Estimates, from a fitted model

For each compound: ML-estimated band gap [eV]; ML-estimated thermal conductivity [W/(cm K)]; ML-estimated dielectric constant; ML-estimated Debye characteristic temperature [K]; ML-estimated atomic volume Ω [Å³]
Sn0.41Ca0.59O = 2.75 0.033 12.8 330 16.81
Pd0.99Ba0.01O = 0.81 0.16 13.3 320 12.07
TlFeTe2 = 0.24 0.013 27.2 140 28.7
B2Se3 (diboron triselenide) = 2.29 0.09 6.3 200 22.0
Cd0.55Mg0.45Se = 2.74 0.032 8.1 210 27.0
Y0.95Pr0.05PO4 = 8.41 0.076 8.2 550 12.05
YbAu(NbO4)2 = 3.26 0.027 20.7 380 12.20
Na3Gd9B8O27 = 5.75 0.023 13.3 430 11.82